Q: What does ML-r2SCAN+rVV10 give for Er2TeSe (space group C2, No. 5) (remark: 4f levels left out)?
A: The predicted bandgap energy is 0.0 eV.

Task: estimate the ML-DFT-r2SCAN result for an Ir3Y electrode on a-HfO2 (remark: a learned potential made the glass).
Answer: unrelaxed work of adhesion 3.0 J m-2